Surrogate-model predictions

P63/mmc TaS2(0001)/R-3m PtCoO2(0001) by ML-r2SCAN+rVV10 -> work of separation 3.32 J/m2
P63/mmc Ho(0001)/Pmmn Ag3Sn(001) by ML-r2SCAN+rVV10 -> work of separation 2.53 J/m2